Machine-learning estimates for real and hypothetical materials (not calculations).

With ML-r2SCAN, we obtain for a-YGeSe (atomic ratio Y:Ge:Se = 16:9:75) (remark: a learned potential made the glass) an ε_s of 12.
Calculations on amorphous Cu58C34Si6Al2 oxynitride with 34% N with ML-r2SCAN with HSE06's shift (remark: a learned potential made the glass; this method failed a lab check) yield a predicted Tauc gap energy E_T of 3.2 eV.
Calculations on a VNi2/AlN(0001) Schottky contact with ML-r2SCAN with HSE06 band edges (remark: this method failed a lab check) yield an electron injection barrier of 2.9 eV.
Calculations on a film of Ni(111) on Ta2O5(110) (B-type pentoxide type) with ML-r2SCAN+rVV10 (remark: this method failed a lab check) yield a work of separation of 1.4 J/m2.
With ML-r2SCAN+rVV10 with HSE06 band edges, we obtain for cubic Ge(110) covered by tetragonal AlGaAs2(001) [zincblende (100)] a valence band lineup (film measured from the substrate) of -0.9 eV.
With ML-r2SCAN, we obtain for a crystalline MoZrC2/HfO2 stack, interfacial oxygen 7 nm⁻² (remark: a learned potential made the glass) a work of separation W_sep without relaxation of 2.8 J/m2.
Calculations on 1L ZrSe2 supported on Pt3Sn(111) with ML-r2SCAN+rVV10 with HSE06 band edges (remark: this method failed a lab check) yield an electron injection barrier of 0.3 eV.
With ML-r2SCAN+rVV10, we obtain for a-Ta16.4Bi10.6Al4.1Zn3.1O65.9 (remark: a learned potential made the glass) a density of 7.6 g/cm^3.
Calculations on Ba5Br3Cl2F5 in #8 with ML-GW (G0W0 from r2SCAN) yield a predicted E_gap of 7.8 eV.
With ML-r2SCAN+rVV10, we obtain for I4/mmm WSi2(110) on P63/mmc Re(0001) (remark: this method failed a lab check) a work of separation of 5.4 J/m2.
Calculations on an As-site vacancy in RaCa2(AsO4)2 in #14 with ML-HSE06 (remark: further charges may be stable) yield a (0/-1) defect level above the top of the valence band of 3.2 eV.
Calculations on the cubic Cu3Au(110)/cubic LaNi2(111) interface with ML-r2SCAN+rVV10 (remark: this method failed a lab check) yield a work of separation of 3.1 J/m2.
With ML-r2SCAN, we obtain for a-La17.9Hf10Zr5Nb2.9O64.2 (remark: a learned potential made the glass) an ε_s of 23.
With ML-r2SCAN+rVV10, we obtain for CuZn(110) on Mo5Si3(101) (W5Si3 structure) (remark: this method failed a lab check) a work of separation of 3.2 J/m2.
Calculations on a-Si26.7Nb6.5B1O55.3N10.5 with ML-r2SCAN with HSE06's shift (remark: a learned potential made the glass; this method failed a lab check) yield a predicted Tauc gap energy E_T of 4.0 eV.
With ML-r2SCAN+rVV10, we obtain for a film of Li(110) on BaO(001) (rock salt type) (remark: this method failed a lab check) a work of separation of 0.7 J/m2.
Calculations on cubic CoAl2O4(110) covered by orthorhombic FeSe2(010) with ML-r2SCAN+rVV10 with HSE06 band edges yield a valence band lineup (film measured from the substrate) of 1.6 eV.
With ML-r2SCAN, we obtain for a HfAl/HfO2 stack, interfacial oxygen 7 nm⁻² (remark: a learned potential made the glass; this method failed a lab check) an effective work function (EWF) of 3.6 eV.
Calculations on a-GaSbTeSe (atomic ratio Ga:Sb:Te:Se = 16:13:63:8) with ML-r2SCAN+rVV10 (remark: a learned potential made the glass) yield a density of 5.6 g/cm^3.
Calculations on I4/m Nb5Se4(110) on Fm-3m TaN(100), fit 2 with ML-r2SCAN+rVV10 (remark: this method failed a lab check) yield a work of separation of 1.3 J/m2.
With ML-r2SCAN, we obtain for Rh8Pt2Al in #12 a Drude plasma frequency of 3.8 eV.
With ML-HSE06, we obtain for KMgSn2Si4O12 in #12 an electronic dielectric constant of 3.0.
With ML-r2SCAN, we obtain for Gd2MnTiO6 in #14 (remark: without LO-TO splitting) a highest optical phonon frequency at Γ of 666 1/cm.
Calculations on a (111) slab of Fe2WO7 in #8 with ML-r2SCAN yield a γ_surf of 0.5 J/m2.
Calculations on antisite Ba on the Cu sublattice in BaCu4SeS2 in #12 with ML-r2SCAN with HSE06 band edges (remark: further charges may be stable) yield a (0/-1) defect level above the top of the valence band of 1.1 eV.
With ML-r2SCAN+U+rVV10, we obtain for ZrAl3Cr8O32 in #4 a B_0 of 30 GPa.
With ML-r2SCAN+rVV10, we obtain for a-Hf21.3Si8.7Zr6.1O47.3N16.6 (remark: a learned potential made the glass) a density of 7.4 g/cm^3.
With ML-r2SCAN with HSE06 band edges, we obtain for antisite Ba on the Bi sublattice in BaBi2Nb2O9 in #36 (in the growth that favours it most) (remark: further charges may be stable) a formation energy (E_F = E_g/2) of 0.8 eV.
With ML-r2SCAN, we obtain for Na2YSc3Al6O16 in C2 (at 300 K) an isotopically pure lattice thermal conductivity of 5 W m-1 K-1.
With ML-r2SCAN+rVV10, we obtain for a (010) slab of SnSe2 in #72 a γ_surf of 0.1 J/m2.
With ML-r2SCAN+rVV10 with HSE06 band edges, we obtain for monoclinic YNbO4(010) covered by cubic CsBr(110) a valence band lineup (film measured from the substrate) of 1.2 eV.
Calculations on Ag2CoSi6 in #71 with ML-r2SCAN yield a B_0 of 123 GPa.